Cu5Mo4O12 [C2/m] was studied in ML-r²SCAN, where its ΔEf equals -1.5 eV atom⁻¹.

Bi and Zn on each other's sites in BaZnBi2 [I4/mmm] (charge: 0) was studied in ML-r²SCAN+rVV10, where its defect formation energy E_form of a closely spaced antisite pair equals 2.2 eV.

W5MoC6 [P-62m] was studied in ML-r²SCAN, where its predicted electronic band gap equals 0.0 eV.

Within ML-r²SCAN, SrCaMgAsP [#36] is found to have a hole effective mass of 0.6 m_e.

Within an ML model of the study of adsorption in HSE06 (starting from r²SCAN's structures), the (021) surface of Cs2SnP2 [Ibam] is found to have a hydrogen adsorption energy calculated with the HSE06 hybrid functional of 0.4 eV.

The (10-14) surface plane of ordered Hf0.5Zr0.5O [#166] was studied in ML-RPBE, where its energy of nitrogen adsorption with the revised Perdew–Burke–Ernzerhof (RPBE) functional equals -2.2 eV.

ZrGeW4O12 [P-3m1] was studied in ML-r²SCANh (remark: without LO-TO splitting), where its highest-frequency Γ mode without LO–TO splitting equals 864 1/cm.

Within ML-r²SCAN on a learned potential's paths, Tl vacancy migration in Li8TlPb2BiO12 [#3] (ion charge: 2, path: the easiest) is found to have a diffusion energy barrier of 1.6 eV.

the AlP (110)/NbB interface was studied in ML-r²SCAN with HSE06 band edges (remark: this method failed a lab check), where its n-SBH equals 0.7 eV.

Rb4AgAuSb2 [#12] was studied in ML-HSE06, where its predicted electronic band gap equals 1.7 eV.

the Cd0.625Zn0.375Se/Al0.5Ga0.5As0.875Sb0.125 heterojunction, (001) orientation, at the in-plane lattice constant of In0.41Al0.59As was studied in ML-HSE06+SOC (remark: this method failed a lab check), where its VBO (Zn0.375Cd0.625Se − Al0.5Ga0.5As0.875Sb0.125) equals -0.8 eV.

Within ML-r²SCAN, AgSb2Te3Pb2O15 [C2/c] is found to have an electron effective mass m* of 3 m_e.

Within ML-r²SCAN, KCaIn3P4 [#25] is found to have a shear modulus G of 24 GPa.

Cd migration by the interstitial mechanism in CdSe [F-43m] (charge: 2, path: the easiest) was studied in ML-HSE06 on a learned potential's paths, where its diffusion energy barrier equals 0.5 eV.

Within ML-r²SCAN+U, BaLaNiTaO6 [#8] is found to have an electron effective mass m* of 4 m_e.

Bi(i) migration in Nd2Bi3 [#71] (path: the easiest) was studied in ML-r²SCAN+rVV10 on a learned potential's paths, where its diffusion energy barrier equals 0.2 eV.